Q: What does ML-r2SCAN give for Sc7HfO4N4 [#65] (remark: without LO-TO splitting)?
A: The highest phonon wavenumber at q = 0 (without LO–TO splitting) is 604 1/cm.